A machine-learned model estimated all of the following values to approximate the stated functional; they are not calculations or measurements. Some random noise has been added.

Applied to the 1NN complex of S at an interstitial site with a single Cu atom replacing N in Si2N2O (remark: all defects neutral), ML-estimated HSE06 gives the pair binding energy as 4.21 eV.
For Y at a site normally held by Zn next to an extra Cr atom between lattice sites in ZnS, the ML-estimated HSE06 pair binding energy (neutral charge states, negative if unbound) is 0.57 eV.
For reference, the ML-estimated HSE06 association energy (energy released on pairing, with all species neutral) for the first-neighbour pair formed by interstitial Ti and the Nb_i defect in bulk 2H-WSe2 is 0.9 eV.
Modelling Ga on a host lattice site at the interface between TiAl (L10) and Si(001) (remark: an idealized interface) with ML-estimated r2SCAN, one finds that the bulk-to-interface segregation energy is -1.6 eV.
If ML-estimated HSE06 is used for substitutional Pd on the Ge site immediately neighbouring the Cu_i defect in Ge (Fd-3m), the resulting pair binding strength (energy by which the neutral pair lies below its separate neutral constituents) is about 1.8 eV.
System: the first-neighbour pair formed by a single Mn interstitial and Ti on a host lattice site in silicon; functional: ML-estimated HSE06; neutral-state binding energy: about 1.67 eV.
Entry for an overlayer of CuAu(101) on SnO2(101) (rutile structure) with a sheet density of 8.8e14 O atoms per cm² at the buried interface (remark: not checked against measurements): ML-estimated r2SCAN interfacial work of separation = about 1.0 J/m2.
If ML-estimated r2SCAN is used for one Ga atom in place of a host Si atom at the boundary between Si(001) and a film of ZrVSi (remark: an idealized interface), the resulting best-site segregation energy is -1.41 eV.
Turning to a vacancy decorated with three Zn and one Se on adjacent substitutional sites in silicon, the ML-estimated HSE06 vacancy-dopant cluster binding energy (amount by which the neutral cluster lies below all its isolated neutral parts) amounts to about 8.0 eV.
ML-estimated HSE06 predicts the pair binding strength (energy by which the neutral pair lies below its separate neutral constituents) for one Sn atom in place of a host Zn atom with a vacancy on the O sublattice as its nearest neighbour in wurtzite ZnO to be 1.2 eV.
The short answer is that the ML-estimated r2SCAN interface segregation energy for the amorphous SiO1.22N0.52/Si(001) interface with an interstitial Na atom (remark: an idealized interface; a learned potential made the glass) is -3.7 eV.
